Estimated by a model fitted to DFT

- P21/c Pd7Se2(10-1) on Pmc21 AlGaN2(100) [wurtzite (11-20)]: ML-predicted r²SCAN+rVV10 (remark: this method failed a lab check: work of separation) work of separation 1.99 J/m²
- PtSi(100) [Pnma]/CoSn(202̄1) [P6/mmm] stack: ML-predicted r²SCAN+rVV10 work of separation 2.54 J/m²
- Pa(101) [I4/mmm]/NbSb₂(001) [C2/m] stack: ML-predicted r²SCAN+rVV10 work of separation 3.31 J/m²
- P63/mmc Pm(0001) on Fd-3m HfW2(111): ML-predicted r²SCAN+rVV10 work of separation 3.6 J/m²
- SrMg(111) [Pm3̄m]/SrF₂(110) [Fm3̄m] stack: ML-predicted r²SCAN+rVV10 (remark: this method failed a lab check: work of separation) work of separation 0.6 J/m²
- Pbcm PbO(100) on P63/mmc BaNiO3(10-10): ML-predicted r²SCAN+rVV10 work of separation 0.39 J/m²
- SrMg₂N₂(0001) [P3̄m1]/K₃Sb(101̄0) [P6₃/mmc] stack: ML-predicted r²SCAN+rVV10 work of separation 0.37 J/m²
- V(100) [Im3̄m]/WP₂(010) [Cmc2₁] stack: ML-predicted r²SCAN+rVV10 work of separation 4.4 J/m²
- Pm-3n V3Ge(110) on Fm-3m KH(100): ML-predicted r²SCAN+rVV10 (remark: this method failed a lab check: work of separation) work of separation 1.17 J/m²
- YIr₂(111) [Fd3̄m]/YPt₂(111) [Fd3̄m] stack: ML-predicted r²SCAN+rVV10 work of separation 4.86 J/m²
- KTbS₂(0001) [R3̄m]/Cs₂S₃(110) [Cmc2₁] stack: ML-predicted r²SCAN+rVV10 work of separation 0.48 J/m²
- Fd-3m Ge(100) on Fm-3m AgBr(110): ML-predicted r²SCAN+rVV10 work of separation 1.17 J/m²